Surrogate-model predictions

ZrW$_{2}$ (110)/CuAlS$_{2}$ (110)
functional: surrogate r²SCAN+rVV10
remark: this method failed a lab check: work of separation
work of separation: 2.78 J/m²

Cu3Au(111) on La-ended La2SiO5(010) (X1 oxyorthosilicate structure)
functional: surrogate r²SCAN+rVV10
remark: this method failed a lab check: a work of adhesion's change between two substrates
work of separation: 0.9 J/m²

PtCoO$_{2}$ (01-12)/TbZn (100)
functional: surrogate r²SCAN+rVV10
work of separation: 3.98 J/m²

ZrSiS (001)/ZrRh$_{3}$ (100)
functional: surrogate r²SCAN+rVV10
work of separation: 2.27 J/m²

LiH (100)/Na$_{3}$OCl (100)
functional: surrogate r²SCAN+rVV10
work of separation: 0.59 J/m²

Fd-3m ZnGa2O4(100) on F-43m GaAs(110)
functional: surrogate r²SCAN+rVV10
work of separation: 1.75 J/m²

CuMnAs (001)/Pd$_{7}$Se$_{2}$ (10-1)
functional: surrogate r²SCAN+rVV10
work of separation: 3.15 J/m²

YbHg (100)/Y$_{2}$BiO$_{2}$ (001)
functional: surrogate r²SCAN+rVV10
work of separation: 2.22 J/m²

Fm-3m DyH2(111) on R-3m Ba3P2O8(0001)
functional: surrogate r²SCAN+rVV10
remark: this method failed a lab check: work of separation
work of separation: 0.34 J/m²

ScB$_{2}$ (0001)/cubic ZrO$_{2}$ (111)
functional: surrogate r²SCAN+rVV10
remark: this method failed a lab check: work of separation
work of separation: 2.09 J/m²

Nb(110) on HfSi(111) (FeB structure)
functional: surrogate r²SCAN+rVV10
remark: this method has passed no lab check, and failed one on pairs that react
work of separation: 3.65 J/m²

AuSn$_{4}$ (001)/SiO$_{2}$ (001) (I-42d)
functional: surrogate r²SCAN+rVV10
remark: this method failed a lab check: work of separation
work of separation: 0.95 J/m²

Ca$_{2}$PI (10-14)/ThS$_{2}$ (100)
functional: surrogate r²SCAN+rVV10
work of separation: 0.55 J/m²

Ni(001) on LaAlO3(11−20) (rhombohedral perovskite structure)
functional: surrogate r²SCAN+rVV10
remark: this method failed a lab check: a work of adhesion's change between two substrates
work of separation: 1.61 J/m²

K$_{2}$Se$_{3}$ (110)/CaMoO$_{4}$ (112)
functional: surrogate r²SCAN+rVV10
work of separation: 0.6 J/m²

hexagonal NbSi₂ (0001)/orthorhombic Ag₂BaSnSe₄ (010)
functional: surrogate r²SCAN+rVV10
remark: this method failed a lab check: work of separation
work of separation: 1.26 J/m²

P4/mmm TaRu(101) on R-3m CuInO2(01-12)
functional: surrogate r²SCAN+rVV10
remark: this method failed a lab check: work of separation
work of separation: 2.58 J/m²

MoP (10-10)/Ti (10-10)
functional: surrogate r²SCAN+rVV10
work of separation: 4.67 J/m²

PrCd (110)/Ge (100)
functional: surrogate r²SCAN+rVV10
remark: this method failed a lab check: work of separation
work of separation: 2 J/m²

TaGe$_{2}$ (0001)/Na (111)
functional: surrogate r²SCAN+rVV10
work of separation: 1.11 J/m²

CuTe (001)/cubic GeTe (110)
functional: surrogate r²SCAN+rVV10
remark: this method failed a lab check: work of separation
work of separation: 0.32 J/m²

Nb$_{5}$Te$_{4}$ (110)/TiSi$_{2}$ (010) (Cmcm)
functional: surrogate r²SCAN+rVV10
work of separation: 1.84 J/m²

Os (10-10)/Mo$_{3}$Te$_{4}$ (10-11)
functional: surrogate r²SCAN+rVV10
work of separation: 2 J/m²

Re(0001) on ZrN(001) (rock salt structure)
functional: surrogate r²SCAN+rVV10
remark: this method has passed no lab check, and failed one on pairs that react
work of separation: 3.12 J/m²

NbSi$_{2}$ (10-11)/ZrB$_{2}$ (10-11)
functional: surrogate r²SCAN+rVV10
work of separation: 3.59 J/m²

Pd (111)/KTbS$_{2}$ (0001)
functional: surrogate r²SCAN+rVV10
remark: this method failed a lab check: work of separation
work of separation: 0.51 J/m²

FeNi$_{3}$ (100)/TaNi$_{3}$ (001)
functional: surrogate r²SCAN+rVV10
work of separation: 4.49 J/m²

Ti (0001)–SrSnO$_{3}$ (001) (orthorhombic perovskite structure) interface
functional: surrogate r²SCAN+rVV10
remark: this method failed a lab check: a work of adhesion's change between two substrates
work of separation: 4.95 J/m²

Cd (10-10)/CaCrO$_{4}$ (101)
functional: surrogate r²SCAN+rVV10
remark: this method failed a lab check: work of separation
work of separation: 0.61 J/m²

LiPd (10-10)/HfSiO$_{4}$ (100)
functional: surrogate r²SCAN+rVV10
remark: this method failed a lab check: work of separation
work of separation: 1.13 J/m²

Fm-3m ScS(100) on Pm-3m HoHg(100)
functional: surrogate r²SCAN+rVV10
work of separation: 1.87 J/m²

YGe (001)/YSi (001)
functional: surrogate r²SCAN+rVV10
work of separation: 2.68 J/m²